Estimated by a model fitted to DFT

ML-r2SCAN+rVV10 predicts that P63/mmc Tb(0001) on I4/mmm TaNi2(001) has a work of separation of 3.91 J/m².

ML-r2SCAN+rVV10 predicts that the hexagonal Sm(0001)/trigonal BaMg2Bi2(10-11) interface (remark: this method failed a lab check: work of separation) has a work of separation of 1.16 J/m².

ML-r2SCAN+rVV10 predicts that the orthorhombic Cu2GeTe3(101)/orthorhombic Hf3AlN(001) interface has a work of separation of 2.17 J/m².

ML-r2SCAN+rVV10 gives the cubic SrPd2(110)/fcc Al(100) interface a work of separation of 2.93 J/m².

ML-r2SCAN+rVV10 gives CoAl(110) on Ti-ended Ti2SnC(0001) (211 MAX structure) (remark: this method has passed no lab check, and failed one on pairs that react) a work of separation of 4.66 J/m².

ML-r2SCAN+rVV10 predicts that the NiAs-type RhTe(10-11)/orthorhombic YGe(001) interface has a work of separation of 1.87 J/m².

ML-r2SCAN+rVV10 gives the orthorhombic ZrSi(001)/cubic Ir(111) interface a work of separation of 4.62 J/m².

ML-r2SCAN+rVV10 gives the WC-type MoP(0001)/rhombohedral ZnPdF6(0001) interface (remark: this method failed a lab check: work of separation) a work of separation of 4.9 J/m².